Machine-learning estimates, not calculations

Task: estimate the ML-estimated r2SCAN+rVV10 result for Ag₃PS₄ (100) with a CaAgP (101̄0) overlayer.
Answer: work of separation 1.4 J/m²

Task: estimate the ML-estimated r2SCAN+rVV10 result for TaAs₂ (201̄) with an Os (0001) overlayer.
Answer: work of separation 3.3 J/m²

Task: estimate the ML-estimated r2SCAN+rVV10 result for I4/m Nb4N5(100) on P-62m Pt2Ge(10-10).
Answer: work of separation 2.4 J/m²

Task: estimate the ML-estimated r2SCAN+rVV10 result for RuAl (110) on top of ZnTiO₃ (101̄4) (remark: this method failed a lab check: a work of adhesion's change between two substrates).
Answer: work of separation 1.7 J/m²

Task: estimate the ML-estimated r2SCAN+rVV10 result for Pb (001) on top of Al-terminated Ti₃AlC₂ (0001) (remark: this method has passed no lab check, and failed one on pairs that react).
Answer: work of separation 1.2 J/m²